Estimated by a model fitted to DFT

estimated r²SCAN+rVV10 run on Pm-3m VIr3(100) on Fm-3m KCl(100) (remark: this method failed a lab check: work of separation) finished: ideal work of separation = 0.57 J m⁻²
estimated r²SCAN+rVV10 run on I4/mmm Pt2Si(112) on P63/mmc AlTi4N3(0001) finished: ideal work of separation = 4.75 J m⁻²
estimated r²SCAN+rVV10 run on Pm-3m YZn(110) on Fd-3m TiW(111) [bcc (111)] finished: ideal work of separation = 3.13 J m⁻²
estimated r²SCAN+rVV10 run on ZrMo2(110) [Fd-3m]/K2Se3(100) [Cmc21] interface (remark: this method failed a lab check: work of separation) finished: ideal work of separation = 3.34 J m⁻²